Neural-network predictions for known or invented materials:

ML-DFT (r2SCAN) run on Li3RhF6 (P21/c) finished: mh* = 17.1 m₀
ML-r²SCAN+rVV10 run on CuAs2Te4 (R-3m, no. 166), (01-12) surface plane finished: surface energy per unit area = 0.32 J m⁻²
ML-r²SCAN+rVV10 with HSE06 band edges run on ML ZrNCl contacted by graphite (remark: this method failed a lab check) finished: n-type Schottky barrier = 0.24 eV
ML-DFT (r2SCAN) run on SrMgPtO4 (Pnma, no. 62) finished: electron band mass = 1.48 m₀
ML-DFT (r2SCAN) run on NbCoB (Pnma, no. 62), neutral niobium vacancy, Nb-rich limit finished: formation energy = 4.15 eV
ML-DD-r²SCANH with spin-orbit coupling run on Ba2ZrSe4 (I4/mmm, no. 139) finished: estimated E_gap = 1.15 eV
ML-r²SCAN with HSE06's shift run on amorphous Si71Mg23Cu6 oxynitride with 15% N (remark: a learned potential made the glass; this method failed a lab check) finished: estimated Tauc gap = 5.12 eV
ML-RPBE run on AgFe2Zn2 (C2/m, no. 12), (11-2) surface plane finished: E_ads(N) from RPBE = -0.03 eV
ML-DFT (r2SCAN) run on Y5S4 (I4/m) finished: incompressibility = 73 GPa
ML-r²SCAN+rVV10 with HSE06 band edges run on orthorhombic MgB4(100) with a tetragonal MnIr(112) overlayer (remark: this method failed a lab check) finished: n-type Schottky barrier = 1.04 eV
ML-DFT (r2SCAN) run on Na2Mg3NpN4 (R-3, no. 148) finished: heat of formation = -0.85 eV/atom
ML-DFT (r2SCAN) run on Mg2HfTi2CN4 (R3m, no. 160) finished: incompressibility = 217 GPa